Surrogate-model predictions

With ML-predicted r2SCAN+rVV10, we obtain for Fm-3m Ca(100) on I4/mmm In(101) a work of interfacial separation of 1.39 J/m^2.
Calculations on Fd-3m PrMg2(110) on P3121 Te(10-10) with ML-predicted r2SCAN+rVV10 (remark: this method failed a lab check: work of separation) yield a work of interfacial separation of 2.52 J/m^2.
With ML-predicted r2SCAN+rVV10, we obtain for Y2S3(10-1) with a ScSe(100) overlayer (remark: this method failed a lab check: work of separation) a work of interfacial separation of 0.73 J/m^2.
Calculations on ilmenite-type CaSnO3(10-14) with a V3B2(201) overlayer with ML-predicted r2SCAN+rVV10 (remark: this method failed a lab check: work of separation) yield a work of interfacial separation of 2.98 J/m^2.
Calculations on CdBr2(0001) [4H polytype] with a Nb2B3(010) overlayer with ML-predicted r2SCAN+rVV10 (remark: this method failed a lab check: work of separation) yield a work of interfacial separation of 0.83 J/m^2.
Calculations on CuSbS2(001) with a Mg(10-10) overlayer with ML-predicted r2SCAN+rVV10 (remark: this method failed a lab check: work of separation) yield a work of interfacial separation of 1.14 J/m^2.
Calculations on a Zr(0001)/litharge-structured SnO(001) stack with ML-predicted r2SCAN+rVV10 (remark: this method failed a lab check: a work of adhesion's change between two substrates) yield a work of separation (WoS) of 1.53 J/m^2.
Calculations on Pm-3m RuAl(110) on C2/c VS4(11-1) with ML-predicted r2SCAN+rVV10 (remark: this method failed a lab check: work of separation) yield a work of interfacial separation of 1.88 J/m^2.
With ML-predicted r2SCAN+rVV10, we obtain for NbGa3(001) with an α-W(111) overlayer a work of interfacial separation of 4.09 J/m^2.
Calculations on VIr3(110) with a TiRe(100) overlayer with ML-predicted r2SCAN+rVV10 yield a work of interfacial separation of 5.65 J/m^2.
Calculations on La2GeI2(0001) with an YB12(111) overlayer with ML-predicted r2SCAN+rVV10 (remark: this method failed a lab check: work of separation) yield a work of interfacial separation of 0.3 J/m^2.
With ML-predicted r2SCAN+rVV10, we obtain for K(100) with a NiS(11-20) overlayer a work of interfacial separation of 1.68 J/m^2.
Calculations on MoN(11-20) with a LaPd3(111) overlayer with ML-predicted r2SCAN+rVV10 yield a work of interfacial separation of 3.14 J/m^2.
With ML-predicted r2SCAN+rVV10, we obtain for BaSiF6(10-10) with a TaAs(001) overlayer (remark: this method failed a lab check: work of separation) a work of interfacial separation of 0.03 J/m^2.
Calculations on YNi2(100) with a ZrSiS(001) overlayer with ML-predicted r2SCAN+rVV10 yield a work of interfacial separation of 2.13 J/m^2.
Calculations on P4/mbm V3B2(100) on Fm-3m Pb(111) with ML-predicted r2SCAN+rVV10 yield a work of interfacial separation of 2.49 J/m^2.
With ML-predicted r2SCAN+rVV10, we obtain for HgCdO2(100) with a NiSi(011) overlayer (remark: this method failed a lab check: work of separation) a work of interfacial separation of 1.77 J/m^2.
With ML-predicted r2SCAN+rVV10, we obtain for BaTe3(101) with an InSb(111)A overlayer a work of interfacial separation of 0.49 J/m^2.
With ML-predicted r2SCAN+rVV10, we obtain for LuNbO4(010) with a Nb3B4(001) overlayer (remark: this method failed a lab check: work of separation) a work of interfacial separation of 1.79 J/m^2.
With ML-predicted r2SCAN+rVV10, we obtain for C2/c Y2SiO5(10-1) on R-3m Sr2NI(0001) a work of interfacial separation of 0.38 J/m^2.
Calculations on I4/mcm Ta2Ni(110) on P3121 Se(10-10) with ML-predicted r2SCAN+rVV10 (remark: this method failed a lab check: work of separation) yield a work of interfacial separation of 4.34 J/m^2.
With ML-predicted r2SCAN+rVV10, we obtain for Pm-3m HoHg(110) on I41/amd HfSiO4(101) (remark: this method failed a lab check: work of separation) a work of interfacial separation of 2.2 J/m^2.
Calculations on PdCu3(100) with an Os(0001) overlayer with ML-predicted r2SCAN+rVV10 yield a work of interfacial separation of 4.17 J/m^2.
With ML-predicted r2SCAN+rVV10, we obtain for Bi(0001) on PbO(001) (litharge structure) (remark: this method failed a lab check: a work of adhesion's change between two substrates) a work of separation (WoS) of 0.31 J/m^2.
Calculations on P63/mmc Ru2B3(10-12) on P4/mmm TaRu(101) with ML-predicted r2SCAN+rVV10 yield a work of interfacial separation of 5.46 J/m^2.
Calculations on C2/c Cu6Sn5(001) on Pm-3m Cu3Au(110) with ML-predicted r2SCAN+rVV10 yield a work of interfacial separation of 2.69 J/m^2.
Calculations on Ba4Ta2O9(10-10) with an YCuS2(100) overlayer with ML-predicted r2SCAN+rVV10 yield a work of interfacial separation of 0.84 J/m^2.
Calculations on SiC(100) [F-43m] with a CaBr2(010) overlayer with ML-predicted r2SCAN+rVV10 yield a work of interfacial separation of 1.7 J/m^2.
Calculations on TlInTe2(110) with a Sm2O2S(0001) overlayer with ML-predicted r2SCAN+rVV10 yield a work of interfacial separation of 0.44 J/m^2.
Calculations on Pb(110) with a Ti5Te4(110) overlayer with ML-predicted r2SCAN+rVV10 yield a work of interfacial separation of 0.59 J/m^2.
Calculations on TaRu(101) with a ZrSiS(001) overlayer with ML-predicted r2SCAN+rVV10 yield a work of interfacial separation of 1.98 J/m^2.
With ML-predicted r2SCAN+rVV10, we obtain for P63/m Ba4Ta2O9(0001) on R-3m KPrO2(0001) a work of interfacial separation of 1.05 J/m^2.